# Estimates from a network trained on simulations for real and hypothetical materials (not calculations)

ML-hybrid DFT (HSE06) run on Cu2 Mg1 S4 Ti1 [P-42m, #111] finished: ε∞ = 5.5